Crystal; Space group; Method; Remark; Result
tetragonal Sn8CrO32S7; P-4; ML-GW (G₀W₀@HSE06); -; estimated bandgap energy 3.80 eV
monolayer MoTe2 on Fe(100); -; ML-r²SCAN+rVV10 with HSE06 band edges; this method failed a lab check; Schottky barrier Φn 0.48 eV